Estimated by a model fitted to DFT

Q: What does estimated HSE06 give for Mg on Hf's site next to interstitial Na in HfO2 (space group Pca21)?
A: The binding energy of the pair in charge state +2 is 0.4 eV.